Machine-learning estimates (not simulated directly):

[an ML model of a learned potential] (Al2O3)0.294(CaO)0.529(Y2O3)0.176 glass: ρ_mass = 3.69 g/cm^3
[an ML model of a learned potential] Mg23Sb31Se46 glass (at.%): ρ_mass = 4.74 g/cm^3
[an ML model of a learned potential] Si0.51La0.49O1.255N0.334 glass: ρ_mass = 4.74 g/cm^3
[an ML model of a learned potential] amorphous Si80Y20 oxide: ρ_mass = 2.74 g/cm^3
[an ML model of a learned potential] Si14Sb30Te24Se32 glass (at.%): ρ_mass = 4.76 g/cm^3
[an ML model of a learned potential] (SrO)0.519(Al2O3)0.198(SiO2)0.247(Y2O3)0.037 glass: ρ_mass = 3.66 g/cm^3
[an ML model of a learned potential] Ga9Si11Sb3S77 glass (at.%): ρ_mass = 2.24 g/cm^3
[an ML model of a learned potential] amorphous As5Sb11Se84: ρ_mass = 4.46 g/cm^3
[an ML model of a learned potential] amorphous Si56Ta35Ti9 oxide: ρ_mass = 3.93 g/cm^3
[an ML model of a learned potential] Si31As15Se54 glass (at.%): ρ_mass = 3.26 g/cm^3
[an ML model of a learned potential] Ge29As2Sb10S59 glass (at.%): ρ_mass = 3.28 g/cm^3
[an ML model of a learned potential] Ga14As27Se59 glass (at.%): ρ_mass = 4.42 g/cm^3
[an ML model of a learned potential] Si0.89Ti0.11O1.66N0.226 glass: ρ_mass = 2.39 g/cm^3
[an ML model of a learned potential] amorphous Si17Sb65Te18: ρ_mass = 5.50 g/cm^3
[an ML model of a learned potential] Ge9As63Te14S14 glass (at.%): ρ_mass = 4.48 g/cm^3
[an ML model of a learned potential] Te41Se59 glass (at.%): ρ_mass = 4.93 g/cm^3